{"formula": "monoclinic LaYCo2Ge2C", "sg": "Cm, monoclinic", "xc": "ML-HSE06 hybrid DFT", "predicted bandgap [eV]": 0.00}
{"formula": "Sr4Ca5", "sg": "I4/mmm", "case": "(103) surface", "xc": "ML-r2SCAN meta-GGA", "γ_surf [J/m²]": 0.44}